Estimated by a model fitted to DFT

ML-estimated HSE06 run on β-Ga2O3, W-on-Ga substitution in the first coordination shell of the N-on-O substitution finished: binding energy at E_F = the host's own trapped hole's level = -3.25 eV
estimated HSE06 run on polar orthorhombic HfO2 [Pca21], C interstitial and Li on the Hf sublattice on neighbouring sites finished: binding energy (positive if they attract) (Li_Hf(-3) + C_i(+2) → Li_Hf–C_i(-1)) = 3 eV